ML-r²SCAN predicts that CsSeO2F in P21/m has an effective hole mass of 2.88 mₑ.
ML-r²SCAN predicts that BaCa2SbMnFeSr2O12 in Cc has a modulus of rigidity of 72 GPa.
ML-HSE06 gives amorphous YSiTiON (21.8 at.% Y, 16.6 at.% Si, 2 at.% Ti, 38.7 at.% O and 20.8 at.% N) (remark: a learned potential made the glass) an estimated energy gap including band tails of 3.78 eV.
ML-r2SCAN+rVV10 predicts that amorphous Sn64Zn24Nb12 oxide (remark: a learned potential made the glass) has an energy of formation from the elements of -1.87 eV per atom.
ML-r²SCAN predicts that Mg2IrO4 in Pna21 has a modulus of rigidity of 73 GPa.
ML-PBEsol gives the (10-10) surface of Tc2N in P-31m a work function Φ of 4.47 eV.
ML-r2SCAN and r2SCAN+rVV10 gives C7H10BrNO4S in P-1 a static dielectric constant κ of 4.04.
ML-PBEsol with spin–orbit coupling predicts that LiAl2Cu3SiPd4Ru in P4mm has an intrinsic resistivity at 300 K of 10.0 μΩ-cm.